amorphous (Ta2O5)0.8(La2O3)0.11(Al2O3)0.09 / ML-r²SCAN (remark: a learned potential made the glass) / static dielectric constant: 17.9